ML-r2SCAN+rVV10 gives Sr3CaH4Br4 (P4mm) an electron band mass of 0.6 m_e.

ML-r2SCAN with HSE06 band edges predicts that a film of niobium trialuminide on AlGaSb2(110) (remark: this method failed a lab check) has an electron injection barrier of 0.4 eV.

ML-r2SCAN+U predicts that a monoclinic AlCl5Fe(11-1) slab (P2_1/c) (from the bulk band edges) has an E_vac − E_VBM of 7.2 eV.

an ML model of a dielectric-dependent hybrid + SOC predicts that the interface of sodium antimonate with PbSnxTi1−xO3 (x = 0.5) on a (001) NaSbO3 substrate (remark: this method failed a lab check) has an electron barrier from NaSbO3 into PbSn0.5Ti0.5O3 of 1.1 eV.

ML-DFT (r2SCAN) predicts that a cubic LiP15Tb16(001) slab (Im-3m) has a vacuum work function of 3.4 eV.

ML-DFT (r2SCAN) predicts that an amorphous SiO2/HfO2 stack with an oxide layer whose cations are 75% germanium and 25% tungsten (remark: a learned potential made the glass; this method failed a lab check; the HfO2 is largely crystalline) has a ΔVth of -0.16 V.

ML-DFT (r2SCAN) gives SrNiIrAl5 (Imm2) a predicted energy band gap of 0.0 eV.

ML-r2SCAN with HSE06 band edges predicts that Cr_Sc in cubic AuScSn (F-43m) (remark: further charges may be stable) has an E(-/0) - E_VBM of 0.1 eV.

ML-DFT (r2SCAN) gives trigonal P2S8Zn3 (P-3m1) a hole mass of 1.1 m_e.

ML-DFT (r2SCAN) predicts that melt-quenched amorphous Hf-W-O-N (cation ratio Hf:W = 66:34, N/(N+O) = 0.08) (remark: a learned potential made the glass) has a static relative permittivity of 16.

ML-DFT (r2SCAN) predicts that tetragonal Ba5Cu3 (I4/mcm) has a Drude plasma frequency of 1.8 eV.

ML-DFT (r2SCAN) gives a monoclinic CaGaGeO6Y(11-1) slab (Pm) an E_surf of 1.4 J/m^2.

ML-r2SCAN+rVV10 predicts that a gold(111) coating on tungsten trioxide (010) (remark: this method failed a lab check) has an interfacial cleavage energy of 0.4 J/m^2.

ML-r2SCAN+rVV10 gives melt-quenched amorphous HfTiSiLaOx (Hf:Ti:Si:La = 67:13:10:10) (remark: a learned potential made the glass) a mass density of 7.8 g/cc.

ML-DFT (r2SCAN) predicts that Co and Mn on each other's sites in MnFeCo2Ge2 (P-3m1) (charge: 0) has a site-exchange energy for two neighboring atoms of 0.4 eV.

ML-r2SCAN+rVV10 predicts that triclinic H6C5SNO3 (P-1) has a G-modulus of 7 GPa.

ML-r2SCAN+rVV10 predicts that a tetragonal potassium thioarsenite(110) slab (P-42m) has an E_surf of 0.3 J/m^2.

ML-DFT (r2SCAN) predicts that zirconia covered by crystalline Pt3Nb, interfacial oxygen 2 nm⁻² (remark: a learned potential made the glass) has a rigid work of separation of 3.5 J/m^2.

ML-DFT (r2SCAN) predicts that hexagonal BOTi2 (P-6m2) has a ΔEf of -1.8 eV/atom.

ML-r2SCAN+D3 gives melt-quenched amorphous Si–As (67 at.% Si and 33 at.% As) (remark: a learned potential made the glass) a formation energy of -0.3 eV/atom.

ML-r2SCAN+U gives a trigonal LuO6PtSb(10-10) slab (P-31c) (from the bulk band edges) an E_vac − E_VBM of 6.5 eV.

ML-r2SCAN+rVV10 gives melt-quenched amorphous yttrium strontium oxide (Sr/(Y+Sr) = 0.04) (remark: a learned potential made the glass) a formation energy of -3.7 eV/atom.

ML-DFT (r2SCAN) gives zirconia covered by largely disordered MgY (remark: a learned potential made the glass; this method failed a lab check) an effective gate work function φm,eff of 3.5 eV.

ML-r2SCAN+rVV10 predicts that monoclinic S4Ti (C2/c) has an incompressibility of 26 GPa.

ML-DFT-PBEsol predicts that the (10-1) surface of TiGe3N5 (P21/m) has an E_surf of 0.9 J/m^2.

ML-DFT (r2SCAN) gives ScSnF7 (P21/c) a predicted energy band gap of 6.1 eV.

ML-DFT (r2SCAN) gives crystalline MoAlW2 on amorphous HfO2 with 4.5 O/nm² between them (remark: a learned potential made the glass) a rigid work of separation of 3.2 J/m^2.

ML-r2SCAN+rVV10 gives rubidium manganese fluoride (110) on Bi2TeO5(100) (remark: this method failed a lab check) a work of separation (WoS) of 0.6 J/m^2.

ML-DFT (r2SCAN) predicts that orthorhombic HfO5Sc2 (Pnnm) has a static relative permittivity of 14.

ML-DFT (r2SCAN) predicts that Hf3Nb4Pt2C9 (I4/mmm) has a r2SCAN plasma frequency of 4.0 eV.

ML-DFT (r2SCAN) predicts that SrPdGa3 (Cmcm) (remark: without LO-TO splitting) has a highest Γ-point phonon frequency of 214 cm⁻¹.

ML-r2SCAN+rVV10 with HSE06 band edges predicts that Vac_Sr in orthorhombic Bi3CuS6Sr (Pmc2_1) (optimal growth conditions for forming the defect) (remark: further charges may be stable) has a formation energy for EF in the middle of the band gap of 0.8 eV.